Estimated by a model fitted to DFT

With ML-estimated r²SCAN+rVV10, we obtain for a film of Al(001) on MgTiO3(10−14) (ilmenite type) (remark: this method failed a lab check: a work of adhesion's change between two substrates) a work of separation of 1 J/m2.
Calculations on a tetragonal CuAu(110)/cubic BeTe(111)B junction with ML-estimated r²SCAN+rVV10 (remark: this method failed a lab check: work of separation) yield a work of separation of 1.12 J/m2.
Calculations on Fm-3m K2Pt(110) on P21/m HfSe3(001) with ML-estimated r²SCAN+rVV10 yield a work of separation of 0.83 J/m2.
With ML-estimated r²SCAN+rVV10, we obtain for a film of Ca(001) on V-terminated V3Si(001) (A15 type) (remark: this method has passed no lab check, and failed one on pairs that react) a work of separation of 2.01 J/m2.
With ML-estimated r²SCAN+rVV10, we obtain for Pm-3m ScPd3(100) on Fd-3m LaMg2(100) a work of separation of 3.12 J/m2.
Calculations on I4/mcm TiSb2(110) on P63/mmc RhTe(10-10) with ML-estimated r²SCAN+rVV10 yield a work of separation of 1.52 J/m2.
With ML-estimated r²SCAN+rVV10, we obtain for a cubic TiIr3(110)/cubic BaMoO3(100) junction a work of separation of 3.11 J/m2.
Calculations on a tetragonal NbRu(110)/tetragonal Mo2B(101) junction with ML-estimated r²SCAN+rVV10 yield a work of separation of 5.3 J/m2.
With ML-estimated r²SCAN+rVV10, we obtain for a trigonal Ta2N(11-2-1)/tetragonal NbIr(101) junction a work of separation of 4.61 J/m2.
Calculations on a hexagonal Os(10-11)/trigonal AlPO4(0001) junction with ML-estimated r²SCAN+rVV10 (remark: this method failed a lab check: work of separation) yield a work of separation of 1.74 J/m2.
With ML-estimated r²SCAN+rVV10, we obtain for a tetragonal Ta3B2(111)/cubic TbZn(100) junction a work of separation of 3.82 J/m2.
With ML-estimated r²SCAN+rVV10, we obtain for an orthorhombic InS(101)/cubic CdSe(110) junction a work of separation of 0.39 J/m2.
Calculations on I4/mcm TlInSe2(211) on R-3m RbSmO2(10-14) with ML-estimated r²SCAN+rVV10 yield a work of separation of 0.65 J/m2.
With ML-estimated r²SCAN+rVV10, we obtain for a cubic UO3(110)/tetragonal NdOCl(001) junction a work of separation of 0.88 J/m2.
Calculations on Fm-3m Au(110) on P63/mcm Ti5Si3(10-10) with ML-estimated r²SCAN+rVV10 yield a work of separation of 3.7 J/m2.
Calculations on Cmcm LaRh(001) on P-4m2 InGaP2(112) [zincblende (110)] with ML-estimated r²SCAN+rVV10 (remark: this method failed a lab check: work of separation) yield a work of separation of 2.15 J/m2.
With ML-estimated r²SCAN+rVV10, we obtain for P4/mmm NbRu(110) on P4/mmm CoPt(001) a work of separation of 5.55 J/m2.
Calculations on a hexagonal YB2(10-11)/cubic MgS(100) junction with ML-estimated r²SCAN+rVV10 (remark: this method failed a lab check: work of separation) yield a work of separation of 0.9 J/m2.
Calculations on a cubic PdGa(111)/cubic Pt(111) junction with ML-estimated r²SCAN+rVV10 yield a work of separation of 3.42 J/m2.
With ML-estimated r²SCAN+rVV10, we obtain for a cubic Co2MnGe(110)/cubic HfRu(110) junction a work of separation of 4.34 J/m2.
Calculations on Fm-3m TiC(100) on I-42m V3S(100) with ML-estimated r²SCAN+rVV10 yield a work of separation of 2.98 J/m2.
With ML-estimated r²SCAN+rVV10, we obtain for Fm-3m Ir(111) on R-3m PtTe(0001) a work of separation of 1.93 J/m2.
With ML-estimated r²SCAN+rVV10, we obtain for a hexagonal Be(0001)/hexagonal Ti(10-11) junction a work of separation of 3.97 J/m2.
Calculations on a TiSi2(021) [Cmcm]/cubic CaO(100) junction with ML-estimated r²SCAN+rVV10 (remark: this method failed a lab check: work of separation) yield a work of separation of 1 J/m2.